Rough figures, taken from calculations and perturbed at random.

In this work, the unrelaxed W<sub>sep</sub> for crystalline TaWN2 on amorphous ZrO2 with 7 O/nm² between them (remark: a learned potential made the glass) at the approximate r2SCAN meta-GGA level is about 4.38 J/m2.
The entry for the AlGaAs<sub>2</sub>(100) (P-4m2) [zincblende (110)]/NaLuS<sub>2</sub>(10-14) (R-3m) interface records the approximate r2SCAN+rVV10 with HSE06 band edges ΔE<sub>v</sub> (AlGaAs<sub>2</sub> relative to NaLuS<sub>2</sub>) as 1.8 eV.
In the approximate r2SCAN+rVV10 with HSE06 band edges description of the 2D heterostructure PbO/Ca(OH)<sub>2</sub>, the ΔE<sub>c</sub> (PbO relative to Ca(OH)<sub>2</sub>) is about -0.57 eV.
With approximate HSE06 hybrid DFT, the E<sub>CBM</sub> - E(2−/0) for Sr at the Hf position (SrHf) in monoclinic hafnia (remark: the host may rearrange around Sr_Hf(0)) is 4.55 eV.
Note on diffusion of the Sn<sub>Zn</sub>-V<sub>Zn</sub> complex in zinc blende ZnSe (F-43m, neutral charge state): energy at the top of the highest solute-atom jump with approximate HSE06 hybrid DFT is 1.26 eV.
